Neural-network predictions for possibly hypothetical materials (not first-principles results):

compound; space group; theory; estimated band gap [eV]
Zr15TiO32; P1, triclinic; ML-HSE06; 4.79
Y2Ni4AlSi3; P-4m2; ML-HSE06; 0.00